Output of a DFT surrogate

Calculations on SrCa2Cu2 (P4/mbm) with ML-r²SCAN yield a Poisson ratio of 0.296.
With ML-r2SCAN+rVV10, we obtain for monoclinic La$_6$GeSb$_5$ (C2/m, No. 12) an absorption of a small sphere in water (700 to 1350 nm) of 8.52 μm²/μm³.
Calculations on rhombohedral GaSmB$_2$O$_6$ (R$\bar{3}$, No. 148) with ML-r2SCAN+U yield a transverse sound speed of 3.59 km/s.
With ML-r2SCAN+rVV10, we obtain for monoclinic ScTlP$_2$Se$_6$ (Cm, No. 8) a hole density of states mass of 2.23 m_e.